A fitted model's guesses for known or invented materials (not simulated directly)

Ni2Rh3 (I4/mmm) / ML-r2SCAN / imaginary part of the interband dielectric function at 0.75 eV 90